Note: every value here is a machine-learned estimate of the named method's result; none was calculated or measured. Some random noise has been added.

For reference, the estimated r2SCAN+rVV10 relaxed work of separation for a layer of Sn(100) on a substrate of Sc-ended ScB2(0001) (aluminium diboride structure) with 4.5e14 atoms/cm² of Cl sandwiched between them (remark: this method has passed no lab check, and failed one on pairs that react) is about 1.0 J/m2.
Based on estimated r2SCAN, the segregation energy (minimum dopant energy over interface sites minus its energy within the semiconductor) for the Pb (fcc)/Si(111) interface with a single Ru interstitial (remark: an idealized interface) is estimated at -0.93 eV.
Method: estimated r2SCAN; property: dopant segregation energy (positive if the dopant prefers the semiconductor interior to every interface site); structure: a single Ti interstitial at the boundary between Ge(111) and a film of Zr2Si (remark: an idealized interface); value: -3.00 eV.
Using estimated HSE06, we find that the pairing energy (isolated neutral defects minus neutral pair, positive if bound) for the 1NN complex of a single Cr interstitial with one Sr atom in place of a host Ga atom in Ga2O3 is about 4.4 eV.
Entry for Ag(001) deposited over H at 3/4 monolayer coverage on WO2(111) (tugarinovite structure) (remark: not checked against measurements): estimated r2SCAN work of separation (relaxed separated slabs minus the joined interface, per unit area, with the impurity on its preferred side) = about 0.70 J/m2.
Estimated HSE06 predicts the pairing energy (isolated neutral defects minus neutral pair, positive if bound) for MgO containing the Mg vacancy and Bi substituting for Mg as nearest neighbours to be 5.20 eV.
